Estimates, from a fitted model

# ML-estimated thermal conductivity [W/(cm K)]; ML-estimated formation energy [eV per atom]
cobalt rhodium telluride CoRh$_{2}$Te$_{4}$, 0.062 -0.34
molybdenum gold selenide MoAu$_{0.001}$Se$_{1.999}$, 0.300 -0.8
CsCa2I5, 0.0062 -1.8
Mo0.75Pb0.25Te, 0.0154 -0.29
CeCr6Ga6, 0.0344 -0.23
Sr3CdSb2O9, 0.0226 -2.4
Na3GdAs2, 0.0188 -0.9
PbH4IrO2F6, 0.0085 -1.6